Neural-network predictions for real and hypothetical materials.

ML-r²SCAN gives a (010)-oriented surface of Au2MgGeSe4 (space group Pmn21) (from the bulk band edges) a valence band maximum below the vacuum level of 5.36 eV.
ML-r²SCAN gives a (001)-oriented surface of Ba2Sr2SeSF4 (space group P4mm) (from the bulk band edges) a valence band maximum below the vacuum level of 5.50 eV.
ML-HSE06 gives a (10-14)-oriented surface of Bi2MgTe4 (space group R-3m) (from the bulk band edges) a valence band maximum below the vacuum level of 5.06 eV.
ML-r²SCAN predicts that a (100)-oriented surface of Zn2GeAs4 (space group Pnma) (from the bulk band edges) has a valence band maximum below the vacuum level of 4.97 eV.